Estimated by a model fitted to DFT

TbMg(110) on Ca3SiO(100)
functional: ML-predicted r2SCAN+rVV10
remark: this method failed a lab check: work of separation
ideal work of separation (W_sep): 1.03 J m⁻²

Al(100) on RuB2(100)
functional: ML-predicted r2SCAN+rVV10
ideal work of separation (W_sep): 2.87 J m⁻²